Estimated by a model fitted to DFT

ML-predicted HSE06 gives a C_O substitution paired with Ni substituting for Al in alpha-Al2O3 (R-3c) (remark: shallow levels aren't counted) a transition level for -2/-3 relative to the VBM of 5.5 eV.
surrogate HSE06 gives N on O's site next to interstitial Be in rutile GeO2 (remark: shallow levels aren't counted) a transition level for +2/+1 relative to the VBM of 0.47 eV.
estimated HSE06 gives the C_i-Cl_i pair in bulk hexagonal BN (remark: shallow levels aren't counted) a location of ε(0/-1) above the valence band edge of 3.27 eV.
ML-estimated HSE06 gives Be on Si's site next to interstitial Ni in silicon (remark: shallow levels aren't counted) a ε(-1/-2) − E_V of 0.84 eV.
ML-estimated HSE06 gives the Al_Hf-V_Si pair in zircon-type HfSiO4 (remark: shallow levels aren't counted) a ε(-4/-5) above the valence band maximum of 3.53 eV.
surrogate HSE06 gives Sc in place of one Y atom beside a Hf atom occupying an Y site in C-type Y2O3 (remark: shallow levels aren't counted) a 0/-1 thermodynamic level (from VBM) of 5.33 eV.
ML-predicted HSE06 gives a single Nb atom replacing Zr next to one S atom in place of a host O atom in baddeleyite (ZrO2) (remark: shallow levels aren't counted) a transition level above valence band (+1/0) of 3.69 eV.
estimated HSE06 gives Mo on Hf's site next to interstitial Fe in baddeleyite-type HfO2 (remark: shallow levels aren't counted) a location of ε(+3/+2) above the valence band edge of 2.19 eV.